Neural-network predictions for possibly hypothetical materials (not first-principles results):

According to ML-r²SCAN, tetragonal Pt6AlSn (P4/mmm) has a G of 82 GPa.
According to ML-r²SCAN, BiGaSe3 (Ama2) has a G of 10.9 GPa.
According to ML-r²SCAN+U, monoclinic CoTi(SeO4)3 (Cc) has a G of 26.9 GPa.
According to ML-r²SCAN+rVV10, HgNbTeO6 (C2/c) has a G of 26.6 GPa.
At the ML-GGA-PBEsol level, Sr4CaAlIrO8 (R3c) shows a G of 57 GPa.
At the ML-r²SCAN+rVV10 level, KAl6Si3Te13 (P4/n) shows a G of 11.0 GPa.
At the ML-r²SCAN+rVV10 level, monoclinic C2H2Al10Rb2 (P21) shows a G of 29.0 GPa.
At the ML-GGA-PBEsol level, monoclinic LiCa6Pt5N6 (P2/m) shows a G of 50 GPa.
At the ML-r²SCAN+rVV10 level, Ag3TaS4 (I-42m) shows a G of 9.3 GPa.
According to ML-r²SCAN+rVV10, YGa2Ag5Te9 (C2/m) has a G of 12.7 GPa.
According to ML-r²SCAN, Al8Sb7N (F-43m) has a G of 27.9 GPa.
At the ML-r²SCAN+rVV10 level, tetragonal YMgRh2 (P4/mmm) shows a G of 53 GPa.
At the ML-r²SCAN level, trigonal Sc3IrGa2 (P-3m1) shows a G of 47.8 GPa.
According to ML-r²SCAN+rVV10, rhombohedral Ag4Si3Se8 (R-3m) has a G of 11.6 GPa.
At the ML-r²SCAN level, Y6As2SnS3 (C2/m) shows a G of 52 GPa.
At the ML-r²SCAN+rVV10 level, orthorhombic Sr4InSnN2 (Amm2) shows a G of 27.2 GPa.